Surrogate-model predictions

We ran surrogate HSE06 on a complex of one S atom in place of a host N atom and substitutional Ba on the Ga site at nearest-neighbour separation in wurtzite GaN (P63mc) (remark: shallow levels aren't counted) and found that its +1/0 charge-state transition energy above the VBM is 0.73 eV.

When C substituting for O in the first coordination shell of Te substituting for O in monoclinic ZrO2 is calculated with ML-estimated HSE06 (remark: shallow levels aren't counted), the transition level above valence band (0/-2) is 3.68 eV.

When the Al_Si-Cu_Si complex in 4H-SiC is calculated with estimated HSE06 (remark: shallow levels aren't counted), the (0/-1) level measured from the valence band maximum is 0.38 eV.

We ran surrogate HSE06 on Sr at a site normally held by Al with an interstitial F atom as its nearest neighbour in α-Al2O3 (remark: shallow levels aren't counted) and found that its transition level above valence band (+2/+1) is 0.36 eV.

We ran ML-estimated HSE06 on F on C's site next to a vacancy of C in C (Fd-3m) (remark: shallow levels aren't counted) and found that its thermodynamic charge transition level (0/-1) from the valence band is 3.25 eV.

We ran ML-estimated HSE06 on a complex of In replacing a Sc atom and an Y atom occupying a Sc site in cubic Sc2O3 (remark: shallow levels aren't counted) and found that its 0/-2 charge-state transition energy above the VBM is 5.4 eV.

When Li replacing an Al atom next to substitutional P on the Al sublattice in wurtzite AlN (P63mc) is calculated with estimated HSE06 (remark: shallow levels aren't counted), the +1/0 thermodynamic level (from VBM) is 0.96 eV.

We ran surrogate HSE06 on Ga substituting for In with a single Fe interstitial as its nearest neighbour in zinc-blende InP (F-43m) (remark: shallow levels aren't counted) and found that its thermodynamic +1/0 level above the valence band is 1.02 eV.

We ran ML-HSE06 on the nearest-neighbour configuration of a vacant O site and Na at an interstitial site in α-quartz SiO2 (remark: shallow levels aren't counted) and found that its location of ε(0/-1) above the valence band edge is 6.55 eV.

We ran estimated HSE06 on the nearest-neighbour pair of Al occupying one Ga site and As on the Ga sublattice in zinc-blende GaAs (remark: shallow levels aren't counted) and found that its position of the +1/0 level above the VBM is 0.8 eV.

When a Zn atom occupying a Ge site beside an In_Ge substitution in rutile GeO2 (P42/mnm) is calculated with estimated HSE06 (remark: shallow levels aren't counted), the location of ε(0/-1) above the valence band edge is 0.7 eV.

When Nb on W's site next to Ta on W's site in bulk 2H-WSe2 is calculated with ML-estimated HSE06 (remark: shallow levels aren't counted), the -1/-2 level, VBM-referenced is 0.4 eV.